Sb2Se3(101)/cubic CdS(110) by ML-r2SCAN+rVV10 with HSE06 band edges -> valence offset (film less substrate) 0.5 eV
I4/mmm Sr2ZnN2(001) on P41212 TeO2(101) by ML-r2SCAN+rVV10 with HSE06 band edges -> valence offset (film less substrate) 2.4 eV
P-3m1 ZrSe2(0001) on P21 Te2O5(100) by ML-r2SCAN+rVV10 with HSE06 band edges -> valence offset (film less substrate) 2.8 eV
MgGeAs2(001)/WSe2(0001), coincidence cell 2 by ML-r2SCAN+rVV10 with HSE06 band edges -> valence offset (film less substrate) 0.0 eV
Pnma PrScO3(100) on R-3m Sb2Te2Se(0001) by ML-r2SCAN+rVV10 with HSE06 band edges (remark: 4f levels left out) -> valence offset (film less substrate) -2.2 eV
Pm-3m Na3OCl(110) on Fm-3m Tl2PtCl6(110) by ML-r2SCAN+rVV10 with HSE06 band edges -> valence offset (film less substrate) 1.3 eV
KN3(001)/CaSc2O4(100) by ML-r2SCAN+rVV10 with HSE06 band edges -> valence offset (film less substrate) -0.4 eV
La2O2Te(102)/AgAlO2(10-10) by ML-r2SCAN+rVV10 with HSE06 band edges -> valence offset (film less substrate) 2.3 eV
SrZn2As2(0001)/BaSnO3(100), coincidence cell 2 by ML-r2SCAN+rVV10 with HSE06 band edges -> valence offset (film less substrate) 2.7 eV
OsSi(100)/TaON(100) by ML-r2SCAN+rVV10 with HSE06 band edges -> valence offset (film less substrate) 2.6 eV
R-3m YOF(0001) on I4/mmm Ba2ZrO4(001), fit 2 by ML-r2SCAN+rVV10 with HSE06 band edges -> valence offset (film less substrate) -2.4 eV
RbCl(100)/Na4OI2(001) by ML-r2SCAN+rVV10 with HSE06 band edges -> valence offset (film less substrate) -2.3 eV